Surrogate-model predictions

We ran ML-r2SCAN+rVV10 on Pnma Ir2Si(010) on I4/mcm W2B(001) and found that its ideal work of separation is 5.76 J m-2. We ran ML-r2SCAN+rVV10 on P6/mmm SrPd5(10-10) on P63/mmc Ta2AlC(0001) and found that its ideal work of separation is 5 J m-2.